Surrogate-model predictions (not simulated directly)

1. Zr₆FeAl₂ in contact with BeTe (110): ML-r2SCAN meta-GGA interfacial energy σ 0.17 J/m^2
2. V3Ir on GaN(0001): ML-r2SCAN meta-GGA interfacial energy σ 1.49 J/m^2
3. Sc₃RuC₄ in contact with AlGaAs₂ (001): ML-r2SCAN meta-GGA interfacial energy σ -0.23 J/m^2
4. ScAu on GaP(001): ML-r2SCAN meta-GGA interfacial energy σ -0.08 J/m^2